Machine-learning estimates, not calculations

{"compound": "tetragonal Hf3Ge2(111) on D0a Cu3Al(021)", "method": "ML-predicted r2SCAN+rVV10", "work of separation (WoS) [J/m^2]": 3.2}
{"compound": "tetragonal Ta2Si(101) on face-centered cubic Au(110)", "method": "ML-predicted r2SCAN+rVV10", "work of separation (WoS) [J/m^2]": 3.4}